Estimates, from a fitted model

Columns: ML-estimated Debye temperature [kelvin]; ML-estimated bulk modulus [GPa]; ML-estimated highest phonon frequency [cm⁻¹]; ML-estimated thermal conductivity λ [W/(cm K)]
LuPtS₄: 244 67 389 0.106
WTeSe: 202 48 286 0.131
Sr2Cu6Bi5: 177 57 178 0.210
Ga4Ge: 271 61 233 0.321
SrAg₂GeSe₄: 176 41 275 0.0051
Sr₂SnSe₄ (No. 62): 196 32 242 0.0096
ZrZn₁.₉P₀.₁: 342 110 314 0.131
V0.9Nb0.1: 357 170 302 0.192
InK₃P₂: 225 22 285 0.0152
Lu0.5Be0.5Au2: 185 130 339 0.268
NiBiPd: 197 110 209 0.163
Ta₁.₀₃Se₀.₆S₁.₄: 220 50 390 0.099
Ni(SbS₂)₂: 219 34 354 0.0151
Ce₃Mn₂Cu₆Ge₇: 315 100 277 0.100
Ta₂InC: 344 210 636 0.304
MnFeB: 643 200 626 0.210
Sn0.83Sb1.17Pt: 250 130 203 0.0351
Mn₀.₁₄Ni₀.₈₆ (No. 225): 453 170 303 0.80
Mo₀.₂W₀.₈: 389 310 244 1.28
SrAgSi: 261 56 295 0.158
Ti₂SiO₀.₆N₀.₄: 617 190 587 0.139
ZrTa: 164 130 192 0.179
Sm2Hf2O7: 459 180 768 0.0196
Zr₃P₂: 368 140 377 0.085